A fitted model's guesses for possibly hypothetical materials (not calculations).

monoclinic CsCeSiS4 (space group #4) by ML-r²SCAN+rVV10 and HSE06 → highest polar longitudinal frequency 597 cm-1
In0.8125Ga0.1875As0.0625P0.9375/In0.8125Al0.1875As0.75P0.25 grown on InP(001) by ML-HSE06 with spin–orbit coupling → predicted first layer's gap 1.3 eV
monoclinic TiTaSe4 (space group #5) by ML-r²SCAN → absorption of a small sphere in water (400 to 700 nm) 17 μm²/μm³
interface between Pd (111) and rock salt-type NbC (001) by ML-r²SCAN+rVV10 (remark: this method failed a lab check) → work of adhesion (at most twice the metal's surface energy) 3.3 J/m²